Surrogate-model predictions for materials that may not exist.

* Ta2Mo13 (P-1, No. 2), (113) face: ML-r2SCAN electron work function 4.5 eV
* Hf6Mn9V3O32 (P-1, No. 2): ML-HSE06, on the structure from r2SCAN+U electronic contribution to the relative permittivity at the HSE06 level 5.3
* Na2UO2(KO3) (Cmcm, No. 63): ML-r2SCAN+U and HSE06 static dielectric constant κ 10
* amorphous Ge50Ta42Mg8 oxide: ML-r2SCAN (remark: a learned potential made the glass) dielectric constant κ (static) 11
* Zr5ZnSn3 (Cmcm, No. 63): ML-r2SCAN shear modulus 63 GPa
* c-BN (110)/V2Ga5 interface: ML-r2SCAN with HSE06 band edges (remark: this method failed a lab check) Schottky barrier Φn 2.9 eV
* KSmO2 (R-3m, No. 166): ML-r2SCAN ε∞ (r2SCAN) 3.5
* Nb3SBr7 homobilayer: ML-r2SCAN+rVV10 (remark: this method failed a lab check) work of separation 0.25 J m⁻²
* non-crystalline germanium-arsenic-tellurium-selenium (54 at.% Ge, 19 at.% As, 14 at.% Te and 13 at.% Se): ML-r2SCAN with HSE06's shift (remark: a learned potential made the glass; this method failed a lab check) estimated E_Tauc 0.4 eV
* Ga8SiGe3Pb2O22 (P2_1, No. 4), at 300 K: ML-r2SCAN+U κL (isotopically pure) 1.2 W m⁻¹ K⁻¹
* In0.1875Al0.125Ga0.6875As0.6875P0.3125/In0.375Al0.625P0.75Sb0.25 interface on GaAs(001): ML-HSE06+SOC (remark: this method failed a lab check) hole barrier from In0.1875Al0.125Ga0.6875As0.6875P0.3125 into In0.375Al0.625P0.75Sb0.25 -0.1 eV
* lutetium vanadate (LuVO4) (I4_1/a, No. 88), (001) face: ML-r2SCAN surface energy σ 0.9 J m⁻²
* Sc2W2O3F9 (R-3, No. 148): ML-r2SCAN+U mh* 9 m_0
* RbC7Te (R-3, No. 148): ML-r2SCAN+rVV10 E_f -0.1 eV/atom
* ZnO (10-10)/PdSn interface: ML-r2SCAN interface energy E_int 1.3 J m⁻²
* RbAlSiS4 (Pnma, No. 62), (100) face: ML-r2SCAN ionization potential (IP) 5.3 eV